According to ML-r2SCAN+rVV10, Ti20.5Si7.2Ta4.9O67.5 glass (remark: a learned potential made the glass) has a density of 4.18 g/cm³.

At the ML-r2SCAN level, amorphous Fe47B33W13Ta7 (remark: a learned potential made the glass) shows a density of 10.39 g/cm³.